# ML estimates for possibly hypothetical materials (not first-principles results)

Calculations on Sr2SiSe2S2 [Ama2] with ML-r2SCAN+rVV10 yield an estimated band gap with spin-orbit coupling of 3.1 eV.
Calculations on GdSeCl [P4/nmm] with ML-HSE06+D3 yield an estimated band gap with spin-orbit coupling of 1.7 eV.
With ML-GW (G₀W₀@r2SCAN), we obtain for Co₅MnSe₈ [F-43m] an estimated band gap with spin-orbit coupling of 0.6 eV.
With ML-r²SCAN, we obtain for Sr₆FeTe₂O₁₂ [C2/m] an estimated band gap with spin-orbit coupling of 0.6 eV.